At the ML-r²SCAN level, the Ge_Te–Te_Ge double antisite in MgGeTeO<sub>6</sub> (P-31c, #163) (charge: 0) shows a formation energy of a close antisite pair of 1.48 eV.
At the ML-r²SCAN level, Ni and Ag on each other's sites in NbNi4Ag (F-43m) (charge: 0) shows a formation energy of a close antisite pair of 0.24 eV.
At the ML-r²SCAN level, paired Pd-on-V and V-on-Pd antisites in V<sub>3</sub>Pd (Pm-3n, #223) (charge: 0) shows a formation energy of a close antisite pair of 0.41 eV.
According to ML-r²SCAN, the W_H–H_W double antisite in W<sub>4</sub>N<sub>8</sub>H<sub>7</sub> (I4/mmm, #139) (charge: 0) has a formation energy of a close antisite pair of 5.30 eV.
According to ML-r²SCAN, the Li_Pb–Pb_Li double antisite in Li<sub>2</sub>PbGeO<sub>4</sub> (I-42m, #121) (charge: 0) has a formation energy of a close antisite pair of 1.40 eV.
At the ML-r2SCAN+rVV10 level, Al and Ga on each other's sites in SrGaAlSe4 (P4/nbm) (charge: 0) shows a formation energy of a close antisite pair of 0.08 eV.
According to ML-r²SCAN, the Ru_Sr–Sr_Ru double antisite in SrRuO<sub>3</sub> (Pnma, #62) (charge: 0) has a formation energy of a close antisite pair of 4.80 eV.
According to ML-r2SCAN+rVV10, Hg and S on each other's sites in HgS (P3221) (charge: 0) has a formation energy of a close antisite pair of 2.51 eV.
According to ML-r²SCAN, the F_O–O_F double antisite in Ca<sub>3</sub>(NbO<sub>4</sub>)F<sub>3</sub> (R3, #146) (charge: 0) has a formation energy of a close antisite pair of 0.87 eV.
According to ML-r²SCAN, In and Co on each other's sites in YCo2In (P-6m2) (charge: 0) has a formation energy of a close antisite pair of 0.94 eV.
At the ML-r²SCAN level, the Ba_Mn–Mn_Ba double antisite in Ba<sub>2</sub>MnPtO<sub>6</sub> (P-3m1, #164) (charge: 0) shows a formation energy of a close antisite pair of 7.03 eV.
According to ML-r²SCAN, V and Ru on each other's sites in Nb2V3PdRu6 (Immm) (charge: 0) has a formation energy of a close antisite pair of 0.07 eV.